Estimated by a model fitted to DFT

According to ML-r2SCAN+rVV10, Tl(0001)/MgO(001) (remark: this method failed a lab check: a work of adhesion's change between two substrates) has an interface separation energy of 0.41 J/m².

According to ML-r2SCAN+rVV10, P4/mmm TiAlN2(001) [rock salt (100)] on Pnma Ba3GeO(010) (remark: this method failed a lab check: work of separation) has a work of separation per unit area of 0.82 J/m².

According to ML-r2SCAN+rVV10, TiSi(210) with a TaMoN(001) overlayer has a work of separation per unit area of 1.68 J/m².

According to ML-r2SCAN+rVV10, t-HfO$_{2}$(101) with a BaPdS$_{2}$(110) overlayer has a work of separation per unit area of 0.62 J/m².